Approximate values from a learned model for known or invented materials (not calculations).

When Al1 Au5 Mg6 (Immm) is calculated with ML-r2SCAN meta-GGA, the absorptance averaged over the solar spectrum in the opaque limit is 14 %.